A (001) slab of BiCuPtTe3 (P212121) (from the bulk band edges) was studied in ML-HSE06, where its E_vac − E_VBM equals 4.96 eV.